Estimated by a model fitted to DFT

- Im-3m Fe (100) on a Fdd2 PtF$_4$ (100) substrate: ML-estimated r2SCAN+rVV10 (remark: this method failed a lab check: work of separation) work of separation 2.44 J/m²